- La6Al2SiS14 (P3): ML-DFT-r2SCAN static relative permittivity 16.1
- cubic CuI(100)/InGaAs2(001) [zincblende (100)] heterointerface: ML-r2SCAN+rVV10 with HSE06 band edges valence band offset (CuI relative to InGaAs2) -0.07 eV
- RhAu2Zn3 (111) surface (P4/mmm): ML-DFT-r2SCAN surface energy 1.25 J/m²
- BaIr4S7 (P41): ML-DFT-r2SCAN incompressibility 114 GPa